Compound & Symmetry & Method & Result \\
\hline
Nb$_{2}$PdFe$_{3}$ & P6$_{3}$/mmc & ML-r²SCAN & largest principal plasma frequency 2.32 eV \\
WCa5 & Cmmm & ML-r²SCAN & small-sphere absorption in water over the 700–1350 nm range 7.59 μm²/μm³ \\
Ga$_{2}$Os$_{3}$Cl$_{9}$ & P$\bar{1}$ & ML-r2SCAN + spin-orbit coupling & conduction-band spin splitting 0.0 meV \\
Ba2NbGaAl2 & P4mm & ML-r²SCAN & ε″(633 nm) 16.2 \\
BaSO$_{3}$ & P2$_{1}$/m & ML-HSE & estimated direct gap E$_{g}$^dir 5.94 eV \\
HfWB3 & Cmcm & ML-r²SCAN & crystal density 13.0 g/cc \\
MgSiF$_{6}$ & P312 & ML-r²SCAN & m*$_{h}$,∥c 8.3 m_0 \\
CaLa2Hf2Zn4Ag30 & Fmmm & ML-r²SCAN & small-sphere absorption in water over the 400–700 nm range 26.1 μm²/μm³ \\
Ba$_{2}$SiS$_{5}$ & Cm & ML-r2SCAN+rVV10 & atomisation energy per atom 4.71 eV per atom \\
ZrPdBi$_{2}$ & Cmcm & ML-r²SCAN & CIELAB lightness L* 79.7 \\
W$_{15}$FeC$_{16}$ & C2 & ML-r²SCAN & Fermi-level spin polarization magnitude 1.6 % \\
B$_{4}$H$_{8}$I$_{2}$GeO$_{2}$ & P$\bar{3}$m1 & ML-r2SCAN+rVV10 and r2SCAN & Frohlich constant for electrons 2.28 \\
BeGa$_{2}$S$_{4}$ & I$\bar{4}$ & ML-r2SCAN+rVV10 & estimated min. direct gap (incl. SOC) 3.17 eV \\
MgAg$_{5}$Zn$_{6}$ & Immm & ML-r²SCAN & largest principal plasma frequency 8.48 eV \\
Rb4PtSi2O7 & P-1 & ML-r2SCAN+U shifted to the HSE06 gap & direct absorption edge (α = 1 μm⁻¹) 5.04 eV \\
Hf$_{2}$O$_{5}$ & Pbcn & ML-r²SCAN & integrated IR intensity (strongest peak) 1204 km/mol \\